| Crystal | Symmetry | Case | Functional | Remark | Transition level above valence band (0/-1) [eV] |
|---|---|---|---|---|---|
| F12NiV2 | R-3 | Si_V center | ML-HSE06 hybrid DFT | further charges may be stable | 2.00 |
| As4Be2GeSi | I-4 | Al_Ge center | ML-HSE06 hybrid DFT | further charges may be stable | 0.04 |